These calculated values have been blurred a little, so none is exact.

If you need the free energy of segregation to grain boundaries for Pd alloyed with Hf (T = 900 K), approximate r2SCAN meta-GGA gives about 0.01 eV.
Approximate r2SCAN+rVV10 with HSE06 band edges predicts the hole barrier for rhombohedral Ni3Se2(10-11) deposited on cubic AlAs(110) (remark: this method failed a lab check: a barrier's change between two metals on one substrate) to be 1.40 eV.
Based on approximate r2SCAN+rVV10 with HSE06 band edges, the valence offset (film less substrate) for tetragonal Y2Ge2O7(100) grown on olivine-type Ca2GeO4(101) is estimated at about -1.31 eV.
The entry for a Σ13(320) grain boundary in Ir with substitutional Cl at the loose site records the approximate r2SCAN (Ansatz, on a learned potential's structure, grain ang: 15, mesh ang: 24, relaxed ang: 11) segregation energy per defect as about -3.38 eV.
The approximate HSE06 hybrid DFT data give the transition level above valence band (+1/0) for F on O's site next to a vacancy of Mg in MgO (Fm-3m) as about 0.62 eV.
Estimated valence offset (film less substrate) for orthorhombic CaH2(011) grown on cubic AgCl(100) (approximate r2SCAN+rVV10 with HSE06 band edges): about -0.3 eV.
System: N on O's site next to Si on Hf's site in HfO2 (Pca21); functional: approximate r2SCAN meta-GGA; lowest energy found relative to the nearest pair (charge -1, 4.07 Å apart): 0.35 eV.
Modelling In0.5Al0.5As on (001) In0.5Ga0.5As with C substitution for As at the interface (sheet concentration of 1.44×10¹⁴ atoms/cm²) with approximate r2SCAN meta-GGA, one finds that the energy relative to the main interface site (in place of As, in the interior of In0.5Ga0.5As) is about 0.20 eV.
Applied to N at a substitutional site paired with an interstitial Ni atom in diamond cubic Si (Fd-3m, #227) (remark: the host may rearrange around N_Si–Ni_i(0)), approximate HSE06 hybrid DFT gives the transition level below conduction band (+1/0) as about 0.46 eV.
The binding energy (positive if they attract) (W_Hf(+2) + H_i(+1) → W_Hf–H_i(+3)) that approximate HSE06 hybrid DFT assigns to W on Hf's site next to interstitial H in monoclinic HfO2 (P21/c) is 0.23 eV.
